Properties predicted by machine learning for real and hypothetical materials (not calculations).

Ta2Ru3Ga in P4/mmm
functional: ML-r²SCAN
estimated Eg: 0.0 eV

Hf2TiIn in P4/mmm, (111) surface
functional: ML-r²SCAN
specific surface energy: 1.7 J/m2

YCu2/In2AsP(001) interface
functional: ML-r²SCAN
interface energy: -1.1 J/m2

CdSn3As2 in P3m1
functional: ML-r2SCAN+rVV10
bulk elastic modulus: 48 GPa

Ba2WO5 in P2/m
functional: ML-HSE
estimated Eg: 4.1 eV

Ag6Au5 in C2/m
functional: ML-r²SCAN
formation energy: 0.0 eV atom⁻¹

BaZn2(LaO3)2 in P212121
functional: ML-r²SCAN
static k value: 22

Cr3Sb(AsO4)4 in Pm
functional: ML-r2SCAN+U
formation energy: -1.7 eV atom⁻¹

Ba2Zr7O16 in R-3, point defect Ba_Zr
functional: ML-HSE
remark: further charges may be stable
(0/-1) CTL above the VBM: 1.0 eV

hexagonal WN(10-12)/tetragonal ZnF2(110) junction
functional: ML-r2SCAN+rVV10
remark: this method failed a lab check
separation work: 1.5 J/m2

a-Fe62B35P3
functional: ML-r²SCAN
remark: a learned potential made the glass; the modulus is about 15% above a fully relaxed glass's
modulus of elasticity in tension: 216 GPa

EuLa3Sn4 in Pmmm
functional: ML-r²SCAN
shear modulus: 28 GPa

ThMnFeGa2(101) in I-4m2
functional: ML-r²SCAN
specific surface energy: 1.6 J/m2

non-crystalline Hf0.57Al0.32Si0.11O1.14N0.47
functional: ML-r²SCAN
remark: a learned potential made the glass
DC dielectric constant: 16

crystalline NiBa on amorphous Al2O3 with 7 O/nm² between them
functional: ML-r²SCAN
remark: a learned potential made the glass
unrelaxed work of separation: 2.1 J/m2

Si0.9Sr0.1O1.9/InGaAs2
functional: ML-r2SCAN with hybrid band edges
remark: a learned potential made the glass; this method failed a lab check
conduction band offset (insulator relative to the semiconductor): 4.2 eV

ZrNi on ZnO(0001)
functional: ML-r2SCAN with HSE06 band edges
remark: this method failed a lab check
electron Schottky barrier: -0.6 eV

Cu2Ga2Se3S in C2, point defect In_S
functional: ML-r2SCAN with HSE06 band edges
remark: further charges may be stable
(0/-1) CTL above the VBM: 1.1 eV

InGaAs (87.5% In)/In0.3125Ga0.6875As0.5625Sb0.4375 interface on GaSb(110)
functional: ML-HSE06 with spin–orbit coupling
remark: this method failed a lab check
barrier height for electrons going from the first layer to the second layer: 0.3 eV

non-crystalline Se56Ge26In18
functional: ML-r²SCAN
remark: a learned potential made the glass
DC dielectric constant: 19

non-crystalline Te97Mg3
functional: ML-r2SCAN+rVV10
remark: a learned potential made the glass
ΔEf: 0.1 eV atom⁻¹

Ag3ScCl6(11-20) in R-3
functional: ML-r2SCAN+rVV10
IP: 6.9 eV

GdYGa18B4N24 in P1, interstitial N
functional: ML-r2SCAN with HSE06 band edges
remark: further charges may be stable
(+1/0) CTL above the VBM: 1.1 eV

CaInReO6 in Cmc21
functional: ML-r²SCAN
formation energy: -2.1 eV atom⁻¹